# Output of a DFT surrogate

1. CaBaSn2 (Amm2): ML-r2SCAN longitudinal acoustic velocity 3.57 km/s
2. Y3Co4Ge4 (Fdd2): ML-r2SCAN ρλ 34.5 ×10⁻¹⁶ Ω m²
3. Zn4In4Co3Ni3Ge4Ru2 (P-4m2): ML-r2SCAN B/G ratio 2.23
4. Sc8Zn (P-62m): ML-r2SCAN vibrational free energy F_vib at T = 298 K -23 meV atom⁻¹